compound; space group; functional; reflectance below the gap
K2ThGe2O7; P1; ML-DFT (r2SCAN); 0.07
Sr8CeZr7O24; P-1; ML-DFT (r2SCAN); 0.12
CsSm2CuS4; Cmcm; ML-hybrid DFT (HSE06); 0.16
U(PO4)I; Pm; ML-hybrid DFT (HSE06); 0.11
Cs2RbAgF6; Fm-3m; ML-hybrid DFT (HSE06); 0.049
PaTaO5; C2/c; ML-hybrid DFT (HSE06); 0.13
LuHO2; R-3m; ML-hybrid DFT (HSE06); 0.08
LaAlBIO4; P2_1; ML-hybrid DFT (HSE06); 0.09